Surrogate-model predictions

ML-estimated HSE06 gives Sn on Ga's site next to interstitial Mn in wurtzite GaN (P63mc) an Eb (Fermi level at the conduction band minimum, positive means attraction) of 0.1 eV.